Estimates for ideal, clean interfaces

## Ce (001)–cubic perovskite-structured SrMoO3 (110) interface
ML-r²SCAN+rVV10 results
remark: this method has passed no lab check, and failed one on pairs that react
work of separation: 2.9 J m⁻²